Properties predicted by machine learning

At the ML-r2SCAN+rVV10 with HSE06 band edges level, a Co-for-Mg substitution in KMgScTe3 (P63/m) (in the growth that favours it most) (remark: further charges may be stable) shows a formation energy for EF in the middle of the band gap of 0.6 eV.

According to ML-r2SCAN+U, a neutral vacant B site in BiNi2BV2O10 (P21/m) (B-rich) has an E_form of 9.5 eV.

At the ML-hybrid DFT (HSE06) level, LuPtF7 (P21/c) shows an estimated bandgap of 4.6 eV.

According to ML-DFT (r2SCAN), a neutral vacant B site in TcGaB (Cmcm) (B-rich) has an E_form of 0.3 eV.